Machine-learning estimates, not calculations

fluorite CaF2, nearest-neighbor pair of a N_i interstitial and a B_Ca substitution | estimated HSE06 (remark: shallow levels aren't counted) | transition level for +4/+3 relative to the VBM 0.88 eV
rutile TiO2 (space group P42/mnm), In_Ti-P_O pair | surrogate HSE06 | reaction energy gain for In_Ti(-1) + P_O(-1) → In_Ti–P_O(-2) 0 eV